{"compound": "cubic Zr2ReBi", "space_group": "Fm-3m, #225", "system": "(3 3 1) facet", "method": "ML-DFT (r2SCAN)", "work function [eV]": 3.87}
{"compound": "PdSn–ZnO (000-1) interface", "method": "ML-r2SCAN with HSE06 band edges", "remark": "this method failed a lab check", "electron barrier [eV]": 0.37}
{"compound": "a-(Sc2O3)0.55(SiO2)0.45", "method": "ML-DFT (r2SCAN)", "remark": "a learned potential made the glass", "predicted gap with tail states [eV]": 4.22}
{"compound": "tetragonal Ca22La9Pt12Au11", "space_group": "P-4m2, #115", "system": "neutral Pt-site vacancy (VPt), platinum chemical potential at its upper limit", "method": "ML-DFT (r2SCAN)", "formation energy [eV]": 1.49}
{"compound": "Ruddlesden–Popper SrDy2Al2O7", "method": "ML-DFT (r2SCAN)", "formation energy [eV/atom]": -3.59}
{"compound": "a-Al0.63Zr0.16B0.13Si0.08OxNy (N/(N+O) = 0.5)", "method": "ML-r2SCAN+rVV10", "remark": "a learned potential made the glass", "Young's modulus [GPa]": 168}
{"compound": "orthorhombic K2Sb4O11", "space_group": "Pmma, #51", "system": "absolute temperature 300 K", "method": "ML-DFT (r2SCAN)", "isotopically pure lattice thermal conductivity [W/(m K)]": 1.63}
{"compound": "monoclinic Ta2Ti3SnO13", "space_group": "P21, #4", "method": "ML-DFT (r2SCAN)", "electronic permittivity": 5.52}